# Machine-learning estimates for known or invented materials (not first-principles results)

We ran ML-r²SCAN+rVV10 on R-3c Ni3C(01-12) on P-6m2 MoP(10-10) (remark: this method failed a lab check) and found that its work of separation W<sub>sep</sub> is 4.00 J m⁻².
We ran ML-HSE06 on SrZr<sub>3</sub>CS<sub>5</sub> (Pnma, No. 62) and found that its predicted energy gap is 0.67 eV.